Crystal, Space group, Case, Theory, Remark, Result
amorphous Si47C25H14Se14 at 2.242 g/cm³, -, -, ML-r2SCAN+rVV10, a learned potential made the glass, Young's modulus 104 GPa
LaBi₂O₄I, "P4/mmm, no. 123", -, ML-r²SCAN, -, hole mass 0.9 m_e
Sm/In₂AsP (110) stack, -, -, ML-r²SCAN, -, interface energy -3.6 J/m²
interface between Os (0001) and KCl (110) (rock salt structure), -, -, ML-r2SCAN+rVV10, this method failed a lab check, work of separation 0.5 J/m²
TiO₂, "P4₂/mnm, no. 136", Hᵢ defect, ML-r2SCAN with HSE06 band edges, further charges may be stable, transition level above valence band (+1/0) 3.2 eV
Si, "Fd3̄m, no. 227", "P(Si) defect, in the growth that favours it most", ML-r2SCAN with HSE06 band edges, further charges may be stable, formation energy with Fermi level in mid gap 0.2 eV
NdCuOTe, "P4/nmm, no. 129", -, ML-r²SCAN, without LO-TO splitting, highest zone-center phonon frequency 449 cm⁻¹
"I41/amd Sn(100) on R-3m PdCoO2(01-12), fit 3", -, -, ML-r2SCAN+rVV10, this method failed a lab check, work of separation 1.4 J/m²